Estimates for ideal, clean interfaces

Pb(111) coating on Co-ended CoSi(111); surrogate r2SCAN+rVV10 (remark: this method has passed no lab check, and failed one on pairs that react); interface separation energy 1.6 J/m2
P6/mmm MgB2(10-11) on Fm-3m Au(100); surrogate r2SCAN+rVV10; work of separation per unit area 2.49 J/m2
hexagonal Pt₂Si₃(0001)/hexagonal Hf₃Al₃C₅(0001); surrogate r2SCAN+rVV10; work of separation per unit area 3.03 J/m2
Ce(001) coating on MoC(101̄1); surrogate r2SCAN+rVV10 (remark: this method has passed no lab check, and failed one on pairs that react); interface separation energy 3.48 J/m2